Estimates for ideal, clean interfaces

{"formula": "rhombohedral Al4C3 (0001) with a L12 HfIr3 (100) overlayer", "xc": "ML-estimated r2SCAN+rVV10", "remark": "this method failed a lab check: work of separation", "work of separation [J/m²]": 3.34}
{"formula": "hexagonal Tb (10-10) with a C15 ZrW2 (100) overlayer", "xc": "ML-estimated r2SCAN+rVV10", "work of separation [J/m²]": 3.65}
{"formula": "cubic YPd3 (111) with a tetragonal NbP (101) overlayer", "xc": "ML-estimated r2SCAN+rVV10", "work of separation [J/m²]": 2.9}
{"formula": "cubic MgAl2O4 (100) with a hexagonal Co (10-10) overlayer", "xc": "ML-estimated r2SCAN+rVV10", "remark": "this method failed a lab check: work of separation", "work of separation [J/m²]": 2.03}
{"formula": "B27-TiB (101) with a rock-salt InTe (111) overlayer", "xc": "ML-estimated r2SCAN+rVV10", "work of separation [J/m²]": 2.74}
{"formula": "monoclinic SrGa4O7 (100) with a cubic TaIr3 (111) overlayer", "xc": "ML-estimated r2SCAN+rVV10", "remark": "this method failed a lab check: work of separation", "work of separation [J/m²]": 2.5}
{"formula": "orthorhombic SrCaGe (001) with a tetragonal MnIr (110) overlayer", "xc": "ML-estimated r2SCAN+rVV10", "remark": "this method failed a lab check: work of separation", "work of separation [J/m²]": 2.26}
{"formula": "cubic Yb (111) with a Td-TaIrTe4 (001) overlayer", "xc": "ML-estimated r2SCAN+rVV10", "work of separation [J/m²]": 1.57}
{"formula": "tetragonal Li2CN2 (101) with an aragonite-type NdBO3 (011) overlayer", "xc": "ML-estimated r2SCAN+rVV10", "work of separation [J/m²]": 0.93}
{"formula": "rhombohedral CaUO4 (01-12) with a tetragonal BaTiO3 (100) overlayer", "xc": "ML-estimated r2SCAN+rVV10", "work of separation [J/m²]": 1.01}
{"formula": "Im-3m Fe(110) on I4/mcm Co2B(110)", "xc": "ML-estimated r2SCAN+rVV10", "work of separation [J/m²]": 4.75}
{"formula": "F-43m CdTe(100) on P63mc CdS(10-10)", "xc": "ML-estimated r2SCAN+rVV10", "work of separation [J/m²]": 0.46}
{"formula": "rhombohedral As (0001) with a monoclinic MoO2 (10-1) overlayer", "xc": "ML-estimated r2SCAN+rVV10", "work of separation [J/m²]": 0.45}
{"formula": "Ca (001) on a BN (0001) (layered boron nitride structure) substrate", "xc": "ML-estimated r2SCAN+rVV10", "remark": "this method failed its lab check", "work of separation [J/m²]": 0.21}
{"formula": "Fm-3m Co2MnGe(110) on Pm-3m TmIn3(110)", "xc": "ML-estimated r2SCAN+rVV10", "work of separation [J/m²]": 2.46}
{"formula": "Pm-3m Ti3AlC(111) on Fm-3m Ag(111)", "xc": "ML-estimated r2SCAN+rVV10", "work of separation [J/m²]": 3.08}
{"formula": "cubic DyH2 (110) with a cubic YIr2 (110) overlayer", "xc": "ML-estimated r2SCAN+rVV10", "work of separation [J/m²]": 3.05}
{"formula": "tetragonal Ba2ZnN2 (001) with a cubic SrHg (111) overlayer", "xc": "ML-estimated r2SCAN+rVV10", "remark": "this method failed a lab check: work of separation", "work of separation [J/m²]": 0.85}
{"formula": "orthorhombic V6Si5 (110) with a hexagonal Co (10-11) overlayer", "xc": "ML-estimated r2SCAN+rVV10", "work of separation [J/m²]": 4.68}
{"formula": "anti-ThCr2Si2-type Gd2BiO2 (001) with an orthorhombic PdGe (011) overlayer", "xc": "ML-estimated r2SCAN+rVV10", "work of separation [J/m²]": 2.25}
{"formula": "Al (111) on a Mo-ended SrMoO3 (001) (cubic perovskite type) substrate", "xc": "ML-estimated r2SCAN+rVV10", "remark": "this method has passed no lab check, and failed one on pairs that react", "work of separation [J/m²]": 1.85}
{"formula": "Rh (111) on a C-ended Ti3AlC (111) (antiperovskite type) substrate", "xc": "ML-estimated r2SCAN+rVV10", "remark": "this method has passed no lab check, and failed one on pairs that react", "work of separation [J/m²]": 5.38}
{"formula": "Pm-3m BaNbO3(110) on P42/mnm RuO2(110)", "xc": "ML-estimated r2SCAN+rVV10", "work of separation [J/m²]": 2.35}
{"formula": "Sb (0001) on a BaF2 (111) (fluorite type) substrate", "xc": "ML-estimated r2SCAN+rVV10", "remark": "this method failed a lab check: a work of adhesion's change between two substrates", "work of separation [J/m²]": 0.23}